According to ML-r²SCAN+U, orthorhombic FeCoO3 [#33] (at a temperature of 300 K) has a median speed (heat carriers) of 3.84 km/s.
At the ML-r2SCAN level, tetragonal Sr2Ag2Cd2S5 [#141] (at a temperature of 300 K) shows a median speed (heat carriers) of 1.73 km/s.
According to ML-r2SCAN, SrGeN2 [P21/c] (at 300 K) has a median speed (heat carriers) of 2.49 km/s.
According to ML-r2SCAN, tetragonal KSrTiTaN4 [#129] (at a temperature of 300 K) has a median speed (heat carriers) of 2.79 km/s.